At the ML-r2SCAN with hybrid band edges level, amorphous Al0.5Dy0.5O1.09N0.27 on GaN (remark: a learned potential made the glass; this method failed a lab check; 4f levels left out) shows a conduction band offset (insulator relative to the semiconductor) of 1.56 eV.
According to ML-DFT (r2SCAN), the (101) surface of Ca2MgMnSe4 (P2/m) has a surface energy γ of 0.47 J/m2.
According to ML-DFT (r2SCAN), Zr2ScOsO6 (P2_1/c, #14) has a B0 of 206 GPa.
At the ML-r2SCAN+rVV10 level, La4Ti3O12(01-12) grown on Sr2ZnN2(001) (remark: this method failed a lab check) shows a work of separation per unit area of 1.46 J/m2.